a-Zr-Hf-B-O (cation ratio Zr:Hf:B = 62:27:11) by ML-r²SCAN+rVV10 (remark: a learned potential made the glass) → Young's modulus 136 GPa
Mn₆O₁₁ in P1̄, no. 2, (102) facet by ML-r²SCAN+U+rVV10 → surface energy 1.19 J/m2
InGaAs (In content 68.75%)–GaAs heterointerface grown on GaAs₀.₅₆₂₅Sb₀.₄₃₇₅(001) by ML-HSE06 + SOC (remark: this method failed a lab check) → hole barrier from the first layer into the second -0.05 eV
YAl₂ in P6/mmm, no. 191, (213̄1) facet by ML-DFT-r2SCAN → work function 3.73 eV
MoPbO4 in P31m, Ti on Mo's site by ML-r²SCAN with HSE06 band edges (remark: further charges may be stable) → transition level above valence band (0/-1) 1.18 eV
Ca2ZnFe2Pd5Au2 in R-3m by ML-DFT-r2SCAN → plasma frequency 3.40 eV
Sr₀.₅Pb₀.₅Hf₀.₂₅Ti₀.₇₅O₃–PbTi₀.₇₅Ge₀.₂₅O₃ heterointerface grown on NaSbO₃(001) by an ML model of a dielectric-dependent hybrid + SOC (remark: this method failed a lab check) → hole barrier from the first layer into the second -0.06 eV
Na₃LuSi₈Ge₂Cl₁₀ in C2/c, no. 15 by ML-DFT-HSE06 → predicted band gap 1.95 eV
MgMnO3 in R-3 by ML-DD-r²SCANH with spin-orbit coupling → predicted band gap 4.44 eV
a-W₁₅.₆Zr₁₃.₁Y₅.₉O₃₂.₇N₃₂.₇ by ML-r²SCAN with HSE06's shift (remark: a learned potential made the glass; this method failed a lab check) → predicted Tauc gap 3.02 eV
Sr₂Al₂Se₅ in P4/mmm, no. 123 by ML-DFT-HSE06 → electronic permittivity 5.44
a-La-Nb-W-O (cation ratio La:Nb:W = 43:35:22) by ML-r²SCAN+rVV10 (remark: a learned potential made the glass) → Young's modulus 61 GPa
LiDyO₂ in C2/c, no. 15 by ML-DFT-r2SCAN → mean lattice thermal conductivity with one isotope of each element at 300 K by the Boltzmann equation in r2SCAN 2.60 W/(m K)
Ag₁₂HgS₆ in R3̄, no. 148 by ML-DFT-HSE06 → predicted band gap 1.25 eV
CsRbAgP in P2₁/m, no. 11 by an ML model of an optimally tuned hybrid with spin-orbit coupling → predicted band gap 1.98 eV
SrCa₄Mg₂ in Cmmm, no. 65 by ML-DFT-r2SCAN → shear modulus 8.7 GPa
a-Al-B-Ca-O (cation ratio Al:B:Ca = 49:30:21) by ML-r²SCAN with HSE06's shift (remark: a learned potential made the glass; this method failed a lab check) → predicted Tauc gap 6.22 eV
C₁₅H₁₅N₅O₂ in P1̄, no. 2 by ML-r²SCAN+rVV10 → electron effective mass 7.4 m_e
Nb3Ge on AlGaN2(0001) by ML-r²SCAN with HSE06 band edges (remark: this method failed a lab check) → electron barrier 1.28 eV
BaAg₂Ga₂ in P4/nmm, no. 129, (111) facet by ML-DFT-r2SCAN → surface energy 0.72 J/m2
Ta₆CP₂ in P2₁/c, no. 14, (100) facet by ML-DFT-PBEsol → work function 4.36 eV
Ba4In3GaSi2Te12 in P21/m by ML-r²SCAN+rVV10 → electron effective mass 0.54 m_e
monolayer BiOCl on Pt(110) by ML-r²SCAN+rVV10 with HSE06 band edges (remark: this method failed a lab check) → electron barrier 0.00 eV
Cd₈Zn₃PtTe₁₂ in P1, no. 1 by ML-DFT-r2SCAN → electron effective mass 0.73 m_e